formula; symmetry; case; functional; remark; result
hexagonal LuAg₂; No. 191; -; ML-r2SCAN; -; smallest eigenvalue of the unscreened plasma frequency tensor 5.02 eV
orthorhombic cadmium selenate (CdSeO₄); No. 63; -; ML-r²SCAN + SOC; -; r2SCAN band gap with spin-orbit coupling 2.69 eV
tetragonal Ca₂BaMgO; No. 123; -; ML-r2SCAN; -; average interband ε₂ between 800 and 2500 nm 14.9
monoclinic Sr₂NiAs₂; No. 12; -; ML-r2SCAN; -; ε″ (interband, 0.75 eV) 8.8
tetragonal GaIr; No. 123; -; ML-r2SCAN; -; product of bulk resistivity and mean free path (ρ0λ) along the optimal axis 11.0 ×10⁻¹⁶ Ω m²
orthorhombic Mg₃UBe₃V₂O₁₄; No. 24; -; ML-r²SCAN+rVV10; -; energy spacing of the two uppermost valence bands 0.026 eV
Sn(100)/WO₃(1̄01) (monoclinic tungsten trioxide structure); -; -; ML-r²SCAN+rVV10; this method failed a lab check; angle of contact 95 °
BAs; F-43m; interstitial H, in the growth that favours it most; ML-r²SCAN with HSE06 band edges; further charges may be stable; formation energy at the VBM for charge state 0 3.40 eV
Al2SbP; P-4m2; at 300 K; ML-r²SCAN+rVV10; -; percentage contribution of four-phonon processes to the scattering of heat-carrying phonons 11.2
monoclinic CsYP₂Se₂S₅; No. 5; -; ML-r²SCAN+rVV10; -; electron DOS mass mde 1.14 m0
CaNi3As2; P6/mmm; -; ML-r2SCAN; -; average interband ε₂ between 800 and 2500 nm 26.7
cubic Si₂IrGa; No. 216; -; ML-r2SCAN; -; lowest plasmon energy 19.4 eV
orthorhombic LaBeVSi₂Rh; No. 51; -; ML-r2SCAN; -; R at λ = 450 nm 47.4 %
tetragonal CaAl₂F₈; No. 124; -; ML-r²SCAN shifted to the HSE06 gap; -; zero-frequency electronic birefringence Δn(0) 0.0061
triclinic C₈H₈N₄F₂; No. 2; -; ML-r²SCAN+rVV10 shifted to the HSE06 gap; -; direct absorption edge (α = 1 μm⁻¹) 4.49 eV
GaAl3N4; Pm; Ti on Al's site; ML-r²SCAN with HSE06 band edges; further charges may be stable; trap depth Ec − Et (0/+1) 1.46 eV
tetragonal Rb₂SI₂Cl₄; No. 87; -; ML-r²SCAN+rVV10 shifted to the HSE06 gap; -; n at 589 nm 2.93
rhombohedral Tl₄ScPu₃S₈; No. 166; -; ML-HSE06; -; refractive index 2.65
Sr2YRh4Sn3; P-4m2; -; ML-r2SCAN; -; luminous transmittance of a 10 nm thick film 30.6 %
orthorhombic Ba₄PdAg₃; No. 25; -; ML-r2SCAN; -; resistivity–mean free path product along the worst axis 34.8 ×10⁻¹⁶ Ω m²
tetragonal Mn₇ZnC₂; No. 123; -; ML-r2SCAN; -; Fermi-level density of states 0.374 per eV per atom
BiIn3S4; Cc; Nb on In's site, in the growth that favours it most; ML-r²SCAN+rVV10 with HSE06 band edges; further charges may be stable; formation energy at the VBM for charge state +1 0.94 eV
orthorhombic K₂MnBrI₃; No. 44; -; ML-r²SCAN+U+rVV10 shifted to the HSE06 gap; -; direct absorption edge (α = 10 μm⁻¹) 4.92 eV
MgHPO4; P21/c; -; ML-r²SCAN+rVV10; -; longitudinal elastic wave velocity (vl) 7.51 km s⁻¹
trigonal Cu₂Th₃O₈; No. 143; -; ML-r²SCAN+U; -; maximum phonon gap 13 cm^-1
monoclinic NiTaO₄; No. 12; -; ML-r²SCAN+U and HSE06; -; ε0 − ε∞ 8.2
CsK4Sr2LiCl10; R3; -; ML-r²SCAN shifted to the HSE06 gap + SOC; -; Δn at 589 nm 0.0037
AlIn2N3; P-3m1; -; ML-r2SCAN; -; lattice vibrational free energy at 200 K 55.6 meV per atom
tetragonal KNaLaNbO₅; No. 129; -; ML-r2SCAN; -; estimated derivative of the smallest direct gap with respect to ln V -0.74 eV
film of HfRh₃ on AlAs(001); -; -; ML-r²SCAN with HSE06 band edges; this method failed a lab check; p-type Schottky barrier height 1.14 eV
hexagonal Nb₂PtIn₃; No. 194; -; ML-r2SCAN; -; 44 component of the elastic stiffness tensor in Voigt notation 69.9 GPa
KCeO3; Cmcm; -; ML-HSE06; -; normal-incidence reflectance below the band gap 0.099